amorphous Al57Ti27Si16 oxide was studied in ML-DFT-r2SCAN (remark: a learned potential made the glass), where its static relative permittivity εr equals 10.9.
glassy P-doped HfO2 (13 cation % P) was studied in ML-DFT-r2SCAN (remark: a learned potential made the glass), where its static relative permittivity εr equals 16.0.
glassy Al/Zn-doped SiO2 (18 cation % Al and 3 cation % Zn) was studied in ML-DFT-r2SCAN (remark: a learned potential made the glass), where its static relative permittivity εr equals 4.38.
glassy Li-doped SiO2 (7 cation % Li) was studied in ML-DFT-r2SCAN (remark: a learned potential made the glass), where its static relative permittivity εr equals 4.13.